Surrogate-model predictions

Ca₄Bi₂O (001) (I4/mmm)/GaSe (0001) (P6̄m2) / estimated r²SCAN+rVV10 / work of separation per unit area 0.35 J/m²
Ni₃P (100) (I4̄)/ZnTe (100) (F4̄3m) / estimated r²SCAN+rVV10 (remark: this method failed a lab check: work of separation) / work of separation per unit area 1.4 J/m²
P63/mmc PtSn(10-10) on P63/mmc ZrNi3(10-10) / estimated r²SCAN+rVV10 / work of separation per unit area 3.54 J/m²
Pd(111) on Bi2O3(−101) (bismite structure) / estimated r²SCAN+rVV10 (remark: this method failed a lab check: a work of adhesion's change between two substrates) / interface separation energy 1.2 J/m²
interface between Cd (0001) and OsB₂ (210) / estimated r²SCAN+rVV10 (remark: this method has passed no lab check, and failed one on pairs that react) / interface separation energy 1.87 J/m²
Hf₂Ge (112) (I4/mcm)/CaMg₂Sb₂ (0001) (P3̄m1) / estimated r²SCAN+rVV10 (remark: this method failed a lab check: work of separation) / work of separation per unit area 1.6 J/m²
Pm-3m NdHg(111) on Fm-3m Al(100) / estimated r²SCAN+rVV10 / work of separation per unit area 1.91 J/m²
Te₂SO₇ (010) (Pmn2₁)/ZrSiO₄ (110) (I4₁/amd) / estimated r²SCAN+rVV10 / work of separation per unit area 0.33 J/m²
Cu₆Sn₅ (110) (C2/c)/VB (010) (Cmcm) / estimated r²SCAN+rVV10 / work of separation per unit area 3.59 J/m²
I4/mmm MoSi2(110) on P63/mmc Cr2AlC(0001) / estimated r²SCAN+rVV10 / work of separation per unit area 5.09 J/m²
interface between Pt (111) and V₂C (111) / estimated r²SCAN+rVV10 (remark: this method has passed no lab check, and failed one on pairs that react) / interface separation energy 4.55 J/m²
V₃Sb (100) (Pm3̄n)/OsAl₂ (001) (I4/mmm) / estimated r²SCAN+rVV10 (remark: this method failed a lab check: work of separation) / work of separation per unit area 3.27 J/m²
BaF₂ (111) (Fm3̄m)/NaCl (100) (Fm3̄m) / estimated r²SCAN+rVV10 / work of separation per unit area 0.44 J/m²
HfSi (001) (Pnma)/PtIn₂ (111) (Fm3̄m) / estimated r²SCAN+rVV10 / work of separation per unit area 1.88 J/m²
Zn₂SnO₄ (010) (Imma) [spinel (110)]/CuAlTe₂ (110) (I4̄2d) / estimated r²SCAN+rVV10 / work of separation per unit area 1.56 J/m²
I-42d CuGaTe2(103) on Immm Na2PtO2(011) / estimated r²SCAN+rVV10 / work of separation per unit area 0.62 J/m²